Estimates, from a fitted model

Each compound, then its ML-estimated volume per atom [Å³ per atom]
Na3Fe1.94Cr0.06SbO6: 11.3
C$_{6}$H$_{6}$MnN$_{4}$O$_{2}$ (P2$_{1}$/c, monoclinic): 11.2
Bi1 F6 Li2 Na1: 12.4
Al1 Co1 Ge1: 14.5
Sm3Si2Pt2: 21
O5 Sr3 Te1 Yb2: 18.1
F4 N1 Na1 O3 Te1: 14.3
NiC5O3N5H5 (P-1): 10.9